Rough figures, taken from calculations and perturbed at random

| Crystal | Space group | System | Method | Remark | Result |
|---|---|---|---|---|---|
| BN | F-43m | Ga hopping via vacancies, zinc-blende, on B's site, paired with a vacancy of B, charge -3 | approximate r2SCAN | - | energy barrier for diffusion (excluding formation) (in all three dimensions) 3.09 eV |
| monoclinic ZrO2 | - | Ni on interstitial sites [0] | approximate r2SCAN | - | long-range migration barrier (within the (1 0 0) plane) 1.6 eV |
| zinc-blende ZnS | - | Br in interstitial configuration [-1] | approximate r2SCAN | - | migration barrier (in all three dimensions) 0.35 eV |
| GaP | - | C_i with charge 0, zinc-blende | approximate HSE06 | - | activation energy for migration (in all three dimensions) 0.48 eV |
| AlN | - | diffusing Mn interstitials with charge +1, wurtzite | approximate HSE06 | The lowest form's or the saddle's largest moves, in the smaller cell and then in HSE06, add up to over 0.8 Å, so HSE06's value is less sure; At the highest saddle the closed shell isn't the lowest electronic state; If the spin changes on the way, to 4 unpaired electrons, the barrier in r2SCAN could be as low as 0.92 eV; If the spin changes on the way, to 4 unpaired electrons, the barrier in HSE06 could be as low as 0.72 eV; If the spin changes on the way, to 2 unpaired electrons, the barrier in r2SCAN in the smaller cell could be as low as 1.69 eV | migration barrier (within the (0 0 1) plane) 3.4 eV |
| Y3Al5O12 | Ia-3d | vanadium migration by the interstitial mechanism, garnet, charge +2, unpaired electrons: 3 | approximate r²SCAN | - | migration barrier (in all three dimensions) 1.3 eV |
| CaF2 | - | Cu on Ca moving with a neighbouring V_Ca, q = -2, fluorite-type, unpaired electrons: 1 | approximate r2SCAN | - | hopping barrier for long-range diffusion (in all three dimensions) 1.92 eV |
| hafnon, HfSiO4 | - | interstitial Sn [0] | approximate HSE06 | The lowest form's or the saddle's largest moves, in the smaller cell and then in HSE06, add up to over 0.8 Å, so HSE06's value is less sure | migration enthalpy (along [0 0 1]) 0.41 eV |
| zircon, ZrSiO4 | - | +4 state of interstitial Hf atoms | approximate r2SCAN | - | rate-limiting migration barrier (along [0 0 1]) 1.21 eV |
| WSe2 | - | O(i) [0], bulk 2H | approximate HSE06 | - | migration energy (within the (0 0 1) plane) 2.48 eV |
| In2O3 | Ia-3 | Sb migration by the interstitial mechanism, bixbyite, charge +5 | approximate r2SCAN | In r2SCAN a form with the displaced host atom further from the guest, or the host further rearranged, lies up to 1.4 eV below the lowest compact form | rate-limiting migration barrier (in all three dimensions) 2.37 eV |
| W | - | H on interstitial sites, bcc | approximate r2SCAN | - | migration barrier (in all three dimensions) 0.21 eV |
| InP | F-43m | interstitial Mn diffusion, zinc-blende, charge +2, unpaired electrons: 5 | approximate r2SCAN | - | migration barrier (in all three dimensions) 1.06 eV |
| SiGe | F-43m | N atom at an interstitial site, q = -1, ordered zinc-blende | approximate r2SCAN | - | migration barrier (in all three dimensions) 1.25 eV |
| Y2O3 | Ia-3 | Pd migration by the interstitial mechanism, bixbyite, charge +2, unpaired electrons: 2 | approximate r2SCAN | If the spin changes on the way, to 0 unpaired electrons, the barrier in r2SCAN could be as low as 1.27 eV; If the spin changes on the way, to 0 unpaired electrons, the barrier in HSE06 could be as low as 1.28 eV | kinetic barrier to long-range diffusion (in all three dimensions) 2.05 eV |
| TiO2 | I41/amd | S interstitial in the +2 charge state, anatase | approximate HSE06 | - | kinetic barrier to long-range diffusion (in all three dimensions) 0.54 eV |
| YOF | R-3m | Au migration by the interstitial mechanism, rhombohedral, charge -1 | approximate r2SCAN | In r2SCAN a form with the displaced host atom further from the guest, or the host further rearranged, lies up to 0.4 eV below the lowest compact form | long-range migration barrier (within the (0 0 1) plane) 1.19 eV |
| Al2O3 | C2/m | Sc_Al–V_Al complex [-3], θ-phase | approximate r2SCAN | - | migration barrier (along [0 1 0]) 2.5 eV |
| SnO | - | mobile interstitial N, q = -1, tetragonal | approximate HSE06 | In r2SCAN a form with the displaced host atom further from the guest, or the host further rearranged, lies up to 0.5 eV below the lowest compact form | migration enthalpy (within the (0 0 1) plane) 1.51 eV |
| Hf0.5Zr0.5O2 in hafnia's polar orthorhombic form, with Hf and Zr in alternate (001) planes | - | mobile interstitial N [-3] | approximate r2SCAN | - | migration barrier (along [1 0 0]) 1.43 eV |
| hexagonal La2O3 | - | P interstitial in charge state +5 | approximate r2SCAN | The lowest form's or the saddle's largest moves, in the smaller cell and then in HSE06, add up to over 0.8 Å, so HSE06's value is less sure | long-range migration barrier (within the (0 0 1) plane) 2.22 eV |
| wurtzite GaN | - | Co_int in charge state +2, unpaired electrons: 3 | approximate r2SCAN | - | rate-limiting migration barrier (within the (0 0 1) plane) 1.14 eV |
| Sc2O3 | - | Mn in interstitial configuration, q = +2, bixbyite, unpaired electrons: 5 | approximate r2SCAN | - | rate-limiting migration barrier (in all three dimensions) 1.08 eV |
| GeO2 | - | interstitial Cu atoms in charge state +1, α-quartz | approximate r2SCAN | - | migration barrier (along [0 0 1]) 0.21 eV |
| silicon | - | S_Si + V_Si complex [+1], unpaired electrons: 1 | approximate r2SCAN | The lowest form's or the saddle's largest moves, in the smaller cell and then in HSE06, add up to over 0.8 Å, so HSE06's value is less sure | migration barrier (in all three dimensions) 1.78 eV |
| SiC | F-43m | interstitial Cu atom in the +1 charge state, 3C | approximate r2SCAN | - | migration enthalpy (in all three dimensions) 1.7 eV |
| zinc-blende CdTe | - | Si atom at an interstitial site, q = 0 | approximate r2SCAN | - | migration barrier (in all three dimensions) 0.23 eV |
| Ga2O3 | C2/m | -2 state of Hf_Ga with a neighbouring V_Ga, β-phase | approximate r2SCAN | r2SCAN's barrier changed by -0.35 eV from the smaller supercell to the larger, so it may not be converged in the cell's size | migration energy (along [0 1 0]) 2.26 eV |
| SiO2 | - | C on O moving with a neighbouring V_O carrying total charge 0, α-quartz, unpaired electrons: 2 | approximate r2SCAN | The r2SCAN search in the smaller supercell gave a path whose top lies 0.2 eV above this path's highest saddle in that same cell | activation energy for migration (in all three dimensions) 4.07 eV |
| Rh | Fm-3m | Ga hopping via vacancies, fcc, on Rh's site, paired with a vacancy of Rh | approximate r2SCAN | - | rate-limiting migration barrier (in all three dimensions) 1.34 eV |
| HfO2 | - | Be_i, q = +2, polar orthorhombic | approximate r2SCAN | - | kinetic barrier to long-range diffusion (along [0 0 1]) 0.99 eV |
| wurtzite ZnO | - | interstitial In atom, q = +3 | approximate r2SCAN | r2SCAN's barrier changed by +0.34 eV from the smaller supercell to the larger, so it may not be converged in the cell's size | migration enthalpy (within the (0 0 1) plane) 1.35 eV |